Surrogate-model predictions

We ran ML-predicted HSE06 on substitutional Zn on the C site in the first coordination shell of the F interstitial in 4H-SiC (remark: shallow levels aren't counted) and found that its +2/+1 charge-state transition energy above the VBM is 0.17 eV.
We ran ML-HSE06 on Ge in interstitial configuration [0] in zircon, ZrSiO4 and found that its activation energy for migration is 0.44 eV.
When Bi migration by the interstitial mechanism in Al2O3 in R-3c (corundum, charge +1) is calculated with ML-predicted HSE06, the diffusion barrier is 1.8 eV.
We ran ML-HSE06 on a complex of Cu at an interstitial site and Ga occupying one Ti site at nearest-neighbour separation in rutile TiO2 in P42/mnm and found that its E_B (neutral) is 3.14 eV.